Surrogate-model predictions

rock-salt MgO, nearest-neighbor pair of an extra, interstitial lithium atom and substitutional yttrium on the magnesium sublattice / ML-estimated HSE06 / energy lowering upon pairing, Y_Mg(+1) + Li_i(+1) → Y_Mg–Li_i(+2): -0.48 eV
monoclinic Ga2O3, nearest-neighbor pair of a Ti_Ga substitution and Mo at a Ga site / surrogate HSE06 / neutral binding energy: 0.05 eV
wurtzite GaN [P63mc], nearest-neighbor pair of interstitial Co and an Al atom occupying a Ga site / surrogate HSE06 / stabilization energy of the pair in Al_Ga(0) + Co_i(+1) → Al_Ga–Co_i(+1): 0 eV
wurtzite BeO, Ta atom occupying a Be site next to Te replacing an O atom / ML-predicted HSE06 / binding energy (positive if they attract) (Ta_Be(-1) + Te_O(0) → Ta_Be–Te_O(-1)): 1.78 eV
zinc-blende GaAs, C_i interstitial beside phosphorus replacing a gallium atom / ML-estimated HSE06 (remark: shallow levels aren't counted) / distance of the +1/0 level below the conduction band: 0.78 eV
HfZrO4 [Pc], nearest-neighbor pair of Lu substituting for Zr and a Ge_Zr substitution, an ordered alloy / ML-HSE06 / defect-pair binding energy for Ge_Zr(+1) + Lu_Zr(0) → Ge_Zr–Lu_Zr(+1): 0.32 eV
C [Fd-3m], Se_C-Zr_C pair / ML-predicted HSE06 / binding energy in the neutral charge state: 0.29 eV
zircon, ZrSiO4, Ge_Si-Lu_Zr pair / ML-estimated HSE06 (remark: shallow levels aren't counted) / location of ε(-1/-3) above the valence band edge: 6.11 eV
SiC [F-43m], Co migration by the interstitial mechanism, 3C, charge +1 / ML-predicted HSE06 / migration barrier: 2.82 eV
diamond-cubic Ge, complex of Au in place of one Ge atom and a Na_i interstitial / ML-HSE06 (remark: shallow levels aren't counted) / transition level for -1/-2 relative to the VBM: 0.74 eV
α-quartz SiO2, complex of arsenic substituting for silicon and potassium in place of one silicon atom / ML-HSE06 (remark: shallow levels aren't counted) / ε(0/-1) above the valence band maximum: 2.58 eV
A-La2O3, nearest-neighbor pair of a Ti atom occupying a La site and substitutional C on the O sublattice / ML-predicted HSE06 (remark: shallow levels aren't counted) / transition level above valence band (+5/+3): 2.7 eV
monoclinic HfO2, single F interstitial adjacent to the Na_Hf substitutional defect / ML-estimated HSE06 / binding energy (positive if they attract) (Na_Hf(-1) + F_i(-1) → Na_Hf–F_i(-2)): 1.63 eV
HfSiO4 [I41/amd], Mn substituting for Si and a single Cl atom replacing O on neighbouring sites / ML-HSE06 / binding energy (positive if they attract) (Cl_O(+1) + Mn_Si(0) → Cl_O–Mn_Si(+1)): 0.7 eV
c-Si, complex of an extra, interstitial nitrogen atom and a Na_i interstitial / ML-HSE06 / binding energy for E_F pinned at the valence band's top: 0.16 eV
bixbyite Sc2O3, Cd_Sc with a neighbouring V_Sc in charge state -4 / ML-estimated HSE06 / migration barrier: 2.35 eV
monoclinic ZrO2 [P21/c], complex of the Te_O substitutional defect and a single F interstitial at nearest-neighbour separation / ML-predicted HSE06 / stabilization energy of the pair in Te_O(+2) + F_i(-1) → Te_O–F_i(+1): 1.8 eV
Ag [Fm-3m], Ag-site Sr with an adjacent Ag vacancy, fcc / ML-estimated r2SCAN / activation energy for migration: 1.25 eV
Y3Al5O12 [Ia-3d], mobile interstitial Cl in the +3 charge state, garnet / estimated r2SCAN / activation energy for migration: 1.55 eV
bixbyite In2O3 [Ia-3], Mo at a site normally held by In as a nearest neighbour of the S_O substitutional defect / surrogate HSE06 (remark: shallow levels aren't counted) / (+3/+2) level measured from the valence band maximum: 1.6 eV
wurtzite AlN, nearest-neighbor pair of nitrogen replacing an aluminum atom and an arsenic atom occupying a nitrogen site / ML-predicted HSE06 (remark: shallow levels aren't counted) / ε(-2/-3) − E_V: 4.77 eV
rhombohedral LaAlO3 [R-3c], complex of an interstitial Cr atom and Fe on the La sublattice at nearest-neighbour separation / ML-estimated HSE06 (remark: shallow levels aren't counted) / location of ε(0/-1) above the valence band edge: 4.06 eV
2H-MoS2 [P63/mmc], substitutional I on the S site as a nearest neighbour of Ti substituting for Mo / estimated HSE06 / binding energy of the neutral pair: 2.03 eV
rutile GeO2, single Cl interstitial paired with one Al atom in place of a host Ge atom at nearest-neighbour distance / ML-HSE06 (remark: shallow levels aren't counted) / transition level above valence band (+1/0): 0.58 eV